{"formula": "amorphous Ge47Si33Se20 (at.%)", "xc": "ML-r²SCAN+rVV10", "remark": "a learned potential made the glass", "modulus of elasticity in tension [GPa]": 75}
{"formula": "Li3TaO4 (trilithium tantalate)", "sg": "C2/c, monoclinic", "case": "nitrogen atom occupying an oxygen lattice site (N(O))", "xc": "ML-r²SCAN with HSE06 band edges", "remark": "further charges may be stable", "(0/−) charge transition level above the VBM [eV]": 2.04}
{"formula": "Y2GaS2", "sg": "I4/mmm", "case": "(103) surface", "xc": "ML-RPBE", "RPBE adsorption energy of H [eV]": 0.00}
{"formula": "amorphous ZrO2/crystalline Zr interface", "xc": "ML-r²SCAN", "remark": "a learned potential made the glass; this method failed a lab check", "metal gate effective work function [eV]": 3.57}
{"formula": "CuU2S4", "sg": "Fdd2, orthorhombic", "xc": "ML-r²SCAN", "predicted band gap [eV]": 0.00}
{"formula": "SrY3Te3I2", "sg": "R3, rhombohedral", "xc": "ML-r²SCAN+rVV10", "Drude plasma frequency [eV]": 2.62}
{"formula": "Mg(0001) coating on orthorhombic perovskite-type SrHfO3(001)", "xc": "ML-r²SCAN+rVV10", "remark": "this method failed a lab check", "interfacial cleavage energy [J/m^2]": 1.01}
{"formula": "Zn0.375Cd0.625Se–CdSe0.6875Te0.3125 heterointerface, pseudomorphic on Zn0.125Cd0.875Se(001)", "xc": "ML-HSE06+SOC", "remark": "this method failed a lab check", "conduction band offset (CdSe0.6875Te0.3125 relative to Zn0.375Cd0.625Se) [eV]": -0.05}
{"formula": "largely disordered La3Cr on amorphous Al2O3", "xc": "ML-r²SCAN", "remark": "a learned potential made the glass", "unrelaxed interfacial separation energy per unit area [J/m^2]": 3.64}
{"formula": "SrCa3Ag", "sg": "Cm, monoclinic", "xc": "ML-r²SCAN", "B0 [GPa]": 19.1}
{"formula": "MgTa2Co3Sb3", "sg": "Cc, monoclinic", "case": "cobalt vacancy (V(Co))", "xc": "ML-HSE", "remark": "further charges may be stable", "(0/−) charge transition level above the VBM [eV]": 1.33}
{"formula": "Hf4CuN3", "sg": "R-3m, rhombohedral", "xc": "ML-TASK", "predicted band gap [eV]": 0.00}
{"formula": "Lu2Ge2O7 (lutetium digermanate)", "sg": "C2/m, monoclinic", "case": "(001)-oriented surface, from the bulk band edges", "xc": "ML-r²SCAN", "E_vac − E_VBM [eV]": 7.51}
{"formula": "La4CoGe2", "sg": "I4/mmm", "case": "(110) surface", "xc": "ML-r²SCAN", "surface energy γ [J/m^2]": 0.75}
{"formula": "Sc3AmGe3", "sg": "P4nc, tetragonal", "xc": "ML-r²SCAN", "modulus of elasticity in shear [GPa]": 47.5}
{"formula": "R-3c Al2O3(01-12) covered by P6_3/mmc Ti2AlC(0001)", "xc": "ML-r²SCAN+rVV10 with HSE06 band edges", "remark": "this method failed a lab check", "Schottky barrier Φn [eV]": 3.09}
{"formula": "ScMn2Ge", "sg": "I4/mmm, tetragonal", "xc": "ML-r²SCAN", "predicted band gap [eV]": 0.00}
{"formula": "SrLaYO4", "sg": "Pnma, orthorhombic", "xc": "ML-HSE", "electronic contribution to the dielectric constant": 3.75}
{"formula": "Li3Ti2Al6Ir", "sg": "Cmme", "case": "(021) surface", "xc": "ML-r²SCAN", "work function Φ [eV]": 3.53}
{"formula": "NaInS2", "sg": "R-3m", "case": "(0001) surface, from the bulk band edges", "xc": "ML-r²SCAN+rVV10", "E_vac − E_VBM [eV]": 3.36}
{"formula": "amorphous Hf71Zr19La10 oxide", "xc": "ML-r²SCAN with HSE06's shift", "remark": "a learned potential made the glass; this method failed a lab check", "predicted Tauc gap [eV]": 5.35}
{"formula": "AgMg(110) on Si3N4(0001) (α-silicon nitride structure)", "xc": "ML-r²SCAN+rVV10 with HSE06 band edges", "Schottky barrier Φn [eV]": 3.69}
{"formula": "SnSiS4", "sg": "C2/m, monoclinic", "xc": "ML-r²SCAN", "static relative permittivity": 11.2}
{"formula": "NbCoBr3 homobilayer", "xc": "ML-r²SCAN+rVV10", "remark": "this method failed a lab check", "reversible work of separation per unit interface area [J/m^2]": 0.231}
{"formula": "monolayer HfS2 on CuZn(110)", "xc": "ML-r²SCAN+rVV10 with HSE06 band edges", "remark": "this method failed a lab check", "Schottky barrier Φn [eV]": 0.28}
{"formula": "AgCdInS3", "sg": "I-42d, tetragonal", "xc": "ML-r²SCAN", "clamped-ion permittivity ε∞ computed with the r2SCAN functional": 6.25}
{"formula": "MgLaHgGe", "sg": "Pmmm, orthorhombic", "xc": "ML-r²SCAN", "formation energy [eV atom⁻¹]": -0.54}
{"formula": "Y5AgTe4", "sg": "I4/mmm", "case": "(101) surface", "xc": "ML-RPBE", "RPBE adsorption energy of OH [eV]": -1.87}
{"formula": "Sr2GaAl7", "sg": "P-4m2, tetragonal", "case": "(201)-oriented surface", "xc": "ML-r²SCAN", "work function Φ [eV]": 3.72}
{"formula": "Be2SiC2", "sg": "P4_2/nmc, tetragonal", "case": "(102)-oriented surface", "xc": "ML-r²SCAN+rVV10", "E_vac − E_VBM [eV]": 4.10}
{"formula": "Cmcm La3TaO7(110)/P-3m1 CaCd2Bi2(0001) interface", "xc": "ML-r²SCAN+rVV10 with HSE06 band edges", "valence band offset (La3TaO7 relative to CaCd2Bi2) [eV]": -3.23}
{"formula": "Hf3Bi on amorphous HfO2 with 4.5 O/nm² between them", "xc": "ML-r²SCAN", "remark": "a learned potential made the glass; this method failed a lab check", "metal gate effective work function [eV]": 3.50}